These calculated values have been blurred a little, so none is exact.

Approximate r²SCAN E_a for diffusion for vacancy-mediated germanium diffusion on the platinum sublattice in Pt: about 1.24 eV.
The approximate r²SCAN result for the work of separation W_sep without relaxation of a largely disordered AlTl/a-ZrO2 stack, with 4.5 O/nm² at the interface (remark: a learned potential made the glass) is about 3.3 J/m².
This section concerns a-Ti0.50Si0.50/Si contact sample 12 with interstitial Sn in the film (site 1, neighbors: 4 Ti, 5 Si), whose segregation energy with respect to a bulk site in approximate r²SCAN (VASP, relaxed) is about -0.4 eV.
Estimated transition level ε(+/0) measured from the VBM for an oxygen–titanium defect pair (O_i–Ti_Zr) in monoclinic ZrO2 (P2_1/c) (approximate HSE): 1.9 eV.
We consider Rh(100) deposited on Ni2In3(10-10), for which the approximate r²SCAN+rVV10 work of separation is about 3.0 J/m².
We consider the Si0.5Ge0.5/amorphous Ti0.33(Si,Ge)0.67 interface (sample 4) with Sb in place of Si at site 1 of layer 4 (neighboring atoms: 1 Ge and 3 Si), for which the approximate r²SCAN (VASP, relaxed, force limit: 0.015, k points: 4, spin orbit: False) change in electron Schottky barrier height is about -0.6 eV.
Within the approximate r²SCAN approximation, the most negative segregation energy for Rh in Mo at 400 K takes the value about -1.79 eV.
We consider vacancy-mediated arsenic diffusion on the nitrogen sublattice in orthorhombic Si2N2O (Cmc2_1, q = +1) (remark: The program warned of excitonic_instability at the lowest form or on the highest hop, so an electronic state may not be the lowest; At the highest saddle the closed shell isn't the lowest electronic state), for which the approximate r²SCAN migration energy (E_m) parallel to [0 0 1] is 4.38 eV.
In the approximate HSE description of an oxygen–zirconium defect pair (O_i–Zr_Hf) in ferroelectric orthorhombic HfO2 (remark: the host may rearrange around Zr_Hf–O_i(+2)), the metastable transition level ε(2+/+) measured down from the CBM is about 5.00 eV.
The E(d = 3.99 Å) − E(nearest pair) for q = 0 (lowest found) for N on O's site next to Sn on In's site in InGaZnO4 (P2/m, an ordered alloy), according to approximate r²SCAN, is 0.56 eV.
We report the approximate HSE transition level ε(0/-) measured from the VBM for Y on Al's site next to a vacancy of O in α-Al2O3 (R-3c) as 6.95 eV.
The table lists the approximate r²SCAN most negative segregation energy for Nb in Cu at 500 K as -0.79 eV.
Our approximate r²SCAN (VASP, relaxed, k points: 4) estimate of the segregation energy with respect to a bulk site for Se for Si in the film (site 13, with 6 Ti and 1 Si as neighbours) at a contact of amorphous Ti0.50Si0.50 on Si, sample 8 is -1.8 eV.
Estimated complex binding energy for neutral defects (positive if bound) for a lanthanum–hafnium defect pair (La_Al–Hf_Al) in alpha-Al2O3 (approximate HSE): about 0.42 eV.
For a system consisting of a hydrogen–tellurium defect pair (H_i–Te_Si) in Si, the approximate r²SCAN complex binding energy for Te_Si^2+ + H_i^- ⇌ (Te_Si-H_i)^+ (positive if bound) is 2.21 eV.
